Estimates from a network trained on simulations for known or invented materials (not simulated directly).

We ran ML-HSE06 on Ca(O2)2 in C2 and found that its estimated bandgap energy is 2.38 eV.
When Ga₂AsP(100) [zincblende (110)] with a cubic C(111) overlayer is calculated with ML-r²SCAN+rVV10 with HSE06 band edges, the VBO (C relative to Ga₂AsP) is -0.21 eV.
We ran ML-r²SCAN on crystalline NbTaC2 on amorphous ZrO2 with 4.5 O/nm² between them (remark: a learned potential made the glass) and found that its ideal work of separation with unrelaxed surfaces is 3.40 J/m².
We ran ML-r²SCAN+rVV10 on a film of Ag(110) on BaZnO₂(0001) (remark: this method failed a lab check) and found that its work of separation is 1.25 J/m².
We ran ML-r²SCAN on PtAuGa in Pnma and found that its bulk modulus B is 160 GPa.
We ran ML-r²SCAN+rVV10 on a film of AlWO₄(20-1) on SrSe(100) (remark: this method failed a lab check) and found that its work of separation is 0.55 J/m².
We ran ML-r²SCAN with hybrid band edges on amorphous Sr₀.₅Ta₀.₅O₁.₀₇N₀.₄₆ on Ge (remark: a learned potential made the glass; this method failed a lab check) and found that its conduction-band offset ΔE_c (Sr₀.₅Ta₀.₅O₁.₀₇N₀.₄₆ relative to Ge) is 2.07 eV.
We ran an ML model of a dielectric-dependent hybrid+SOC on LaGaO3/BiGaO3 on SrTiO3(001) (remark: this method failed a lab check) and found that its CBO (BiGaO₃ relative to LaGaO₃) is -1.50 eV.
We ran ML-r²SCAN+rVV10 with HSE06 band edges on interstitial Li in Na3LiGe8S18 in Imm2 (in the growth that favours it most) (remark: further charges may be stable) and found that its formation energy with the Fermi level at midgap is 0.33 eV.
When a film of TaNi₂(110) on NaHoS₂(10-14) is calculated with ML-r²SCAN+rVV10 (remark: this method failed a lab check), the work of separation is 1.53 J/m².
We ran ML-r²SCAN with HSE06 band edges on an Er₅Si₃/Si(100) Schottky contact, with H segregation (remark: this method failed a lab check; 4f levels left out) and found that its E_c − E_F at the interface is 0.18 eV.
When Tm6V23 in Fm-3m is calculated with ML-r²SCAN, the E_form is 0.07 eV per atom.
When the InGaAs (In content 50%)/InAs heterojunction on a (001) In₀.₃₁₂₅Ga₀.₆₈₇₅As substrate is calculated with ML-HSE06+SOC (remark: this method failed a lab check), the VBO (In₀.₅Ga₀.₅As relative to InAs) is -0.17 eV.
We ran ML-r²SCAN+rVV10 on YSe₃ in Cmcm and found that its E_form is -1.40 eV per atom.
We ran ML-r²SCAN+rVV10 on the (113) facet of KBaSbO₄ in P4/nmm and found that its ionization energy is 4.47 eV.
We ran ML-r²SCAN on the (10-10) surface of Ba3YPt2O9 in P63/mmc and found that its E_surf is 1.12 J/m².
We ran ML-r²SCAN on amorphous Mg34Al29Sb28Ti9 oxide (remark: a learned potential made the glass) and found that its estimated band gap including tail states is 3.22 eV.
When YSc4Ga2 in P42/mnm is calculated with ML-r²SCAN, the plasma frequency is 1.79 eV.
We ran ML-r²SCAN+rVV10 on amorphous Hf49Zr25Ti14Y12 oxide (remark: a learned potential made the glass) and found that its density (d) is 7.29 g/cm³.
We ran ML-r²SCAN+rVV10 on Ca₂Ti₂TlBi₃O₁₁ in C2 and found that its effective hole mass is 1.84 m_e.
When AgHg2F3 in C2/m is calculated with ML-r²SCAN, the effective hole mass is 1.51 m_e.
When a Ru(0001) coating on ZnO(10−10) (wurtzite structure) is calculated with ML-r²SCAN+rVV10 with HSE06 band edges, the E_c − E_F at the interface is 0.25 eV.
We ran ML-DD-RSH-CAM on a tungsten atom occupying an yttrium lattice site (W_Y) in Y₃IrO₆ in R-3 (remark: further charges may be stable) and found that its charge-state transition level (+/0) referenced to the VBM is 2.46 eV.
We ran ML-HSE06+SOC on the In₀.₆₂₅Al₀.₃₇₅As₀.₂₅P₀.₇₅/In₀.₁₈₇₅Al₀.₈₁₂₅As₀.₄₃₇₅P₀.₅₆₂₅ heterojunction on a (001) InP substrate (remark: this method failed a lab check) and found that its CBO (In₀.₁₈₇₅Al₀.₈₁₂₅As₀.₄₃₇₅P₀.₅₆₂₅ relative to In₀.₆₂₅Al₀.₃₇₅As₀.₂₅P₀.₇₅) is -0.14 eV.
When a neutral aluminum monovacancy (V_Al) in FeAl₂Ge in Cmcm (aluminum-rich environment) is calculated with ML-r²SCAN, the defect formation energy is 0.94 eV.
We ran ML-r²SCAN+rVV10 on B₁₅H₁₇IO₃ in P1 and found that its estimated bandgap energy is 3.82 eV.
We ran ML-r²SCAN with HSE06's shift on a-Y₂O₃-PbO (molar ratio 77:23) (remark: a learned potential made the glass; this method failed a lab check) and found that its estimated Tauc gap is 3.65 eV.
When a-Nb₂O₅-PbO-SiO₂ (molar ratio 53.8:30.8:15.4) is calculated with ML-r²SCAN+rVV10 (remark: a learned potential made the glass), the density (d) is 4.88 g/cm³.
When a MgAg/AlGaSb₂(110) Schottky contact is calculated with ML-r²SCAN with HSE06 band edges (remark: this method failed a lab check), the E_c − E_F at the interface is 0.42 eV.
When Fr₅Ba₆Sb₉ in P-4m2 is calculated with ML-r²SCAN, the estimated bandgap energy is 0.47 eV.
We ran ML-r²SCAN on BaTiWO₆ in C2 and found that its m_e* is 4.6 m_e.
When an antimony atom occupying a germanium lattice site (Sb_Ge) in Na₂GeO₃ in P2₁2₁2₁ is calculated with ML-r²SCAN with HSE06 band edges (remark: further charges may be stable), the charge-state transition level (+/0) referenced to the VBM is 3.19 eV.